- Zn2NiO3 [Imm2]: ML-hybrid DFT (HSE06) predicted band-gap energy 2.30 eV